# Learned estimates of DFT results

an ML model of a learned potential run on amorphous La0.48Al0.42Si0.1O1.55 finished: density = 4.70 g/cm³